Every entry in this file is a machine-learned estimate of what the listed functional would return, not a calculated or measured result. Some random noise has been added.

If ML-r2SCAN is used for Cr3Si on SiGe(110) with substitutional N on the Si site at the interface (remark: an idealized interface), the resulting dopant segregation energy is -2.63 eV.
Using ML-r2SCAN, we find that the dopant segregation energy (positive if the dopant prefers the semiconductor interior to every interface site) for the In-on-Si substitution placed at the amorphous Ta0.9Nb0.1O2.5-on-Si(001) interface (remark: an idealized interface; a learned potential made the glass) is -0.4 eV.
Checked the ML-r2SCAN segregation energy (final minus initial energy as the dopant leaves the semiconductor interior for the best interface site) for a substitutional C atom at the boundary between Si(110) and a film of PdSi (remark: an idealized interface) and got -0.9 eV.
According to ML-r2SCAN, the segregation energy per atom (most stable interface position minus a position inside the semiconductor) for an interface between W and Si(001) containing the B_Si substitutional defect (remark: an idealized interface) equals -0.5 eV.
When interstitial Zn located at the Si(001)/Ta2Si boundary (remark: an idealized interface) is treated with ML-r2SCAN, the segregation energy (best interface site versus semiconductor bulk, negative values favour pile-up) is -1.8 eV.
Here the interface segregation energy for an interstitial Zr atom at the interface that Ge(110) forms with Ir2Si (remark: an idealized interface) is given by ML-r2SCAN as -3.35 eV.
Turning to a single Zn atom replacing Si at the junction of amorphous Hf0.6Mg0.4O1.6 and Si(001) (remark: an idealized interface; a learned potential made the glass), the ML-r2SCAN segregation energy per dopant atom amounts to -0.4 eV.
If ML-r2SCAN is used for substitutional Sb on the Si site at the junction of Ca and SiGe(110) (remark: an idealized interface), the resulting segregation energy (negative when the best interface site is more stable than a site inside the semiconductor) is -1.3 eV.
